Machine-learning estimates, not calculations

Compound & Theory & Remark & Interfacial work of separation [J/m2] \\
\hline
cubic OsSi(110) covered by tetragonal Ni$_{2}$B(101) & ML-r²SCAN+rVV10 & this method failed a lab check: work of separation & 4.6 \\
Cu(111)–BaO-terminated BaTiO$_{3}$(001) interface & ML-r²SCAN+rVV10 & this method failed a lab check: a work of adhesion's change between two substrates & 0.7 \\
cubic BeS(110) covered by cubic LaSn$_{3}$(110) & ML-r²SCAN+rVV10 & this method failed a lab check: work of separation & 0.8 \\
face-centered cubic Au(100) covered by tetragonal Hf$_{3}$Ge(100) & ML-r²SCAN+rVV10 & - & 3.9 \\
Au(001)–N-terminated Ta$_{2}$N(0001) interface & ML-r²SCAN+rVV10 & this method has passed no lab check, and failed one on pairs that react & 1.5 \\
face-centered cubic Al(111) covered by tetragonal MnAl(201) & ML-r²SCAN+rVV10 & - & 2.9 \\
cubic NiAl(110) covered by rock-salt NbN(100) & ML-r²SCAN+rVV10 & - & 2 \\
I4/mmm Pt2Si(100) on Fm-3m CsH(100) & ML-r²SCAN+rVV10 & this method failed a lab check: work of separation & 1 \\